Surrogate-model predictions for materials that may not exist (not first-principles results).

NiGa2S4 in Imma, No. 74 / ML-DFT-r2SCAN / phonon free energy F_ph(298 K): 4 meV per atom